| Formula | Space group | Method | m$_h$* [mₑ] |
|---|---|---|---|
| FrCsK2Sb2F10 | Cc | ML-r2SCAN | 14.4 |
| YTaPt$_2$Sn$_2$ | Pmn2$_1$ | ML-r2SCAN | 0.79 |
| SrSc$_2$(P$_2$O$_7$)$_2$ | P$\bar{1}$ | ML-r2SCAN | 7.6 |
| ordered Cs$_{3.5}$Rb$_{0.5}$CuBi$_2$Cl$_{12}$ | P1 | ML-r2SCAN+rVV10 | 6.5 |
| Mg$_6$CoN$_5$ | P6$_3$/mcm | ML-r2SCAN | 5.5 |
| NaMoSeS$_5$ | C2/c | ML-HSE06 | 1.35 |
| C$_5$H$_5$NO$_3$SBe | P2$_1$/c | ML-r2SCAN+rVV10 | 4.9 |
| cadmium selenide | Pnma | ML-r2SCAN+rVV10 | 0.62 |
| CaMgAs$_2$O$_7$ | P2$_1$/c | ML-r2SCAN+U | 8.5 |
| CdAl2Ru2O7 | R32 | ML-r2SCAN | 4.4 |
| Sc$_6$CuHgO$_{10}$ | P4$_2$nm | ML-r2SCAN+U | 4.0 |
| B$_{10}$O$_9$N$_4$ | Cmce | ML-r2SCAN | 2.77 |